Properties predicted by machine learning for known or invented materials (not calculations)

[ML-r2SCAN+rVV10 with HSE06 band edges] cubic TiPtGe(110)/cubic AlP(110) stack, coincidence cell 2: valence band lineup (film measured from the substrate) = 1.2 eV